Estimates, from a fitted model

For each compound: ML-estimated Young's modulus [GPa]; ML-estimated Debye temperature Θ_D [K]; ML-estimated enthalpy of formation [eV/atom]; ML-estimated volume per atom [Å³]; ML-estimated hardness [HV]
TaNbCr$_{2}$S$_{8}$: 84 299 -1.03 18.31 400
SrFe$_{2}$Ge$_{2}$: 107 307 -0.34 18.60 462
Tm2Ga0.6Ni1.78As0.4: 118 271 -0.72 18.17 594
SiMo$_{6}$NiC$_{4}$: 328 485 -0.19 11.45 1275
C2/m Ho0.667Er0.667Lu0.667SnGeO7: 180 421 -2.89 12.91 929
Yb$_{0.92}$Y$_{0.08}$: 25.7 119 -0.05 40.2 31.3
Hf$_{0.63}$Ta$_{0.37}$B: 424 505 -0.89 12.06 2085
Sr$_{2}$MgPt$_{9}$: 182 250 -0.58 17.54 414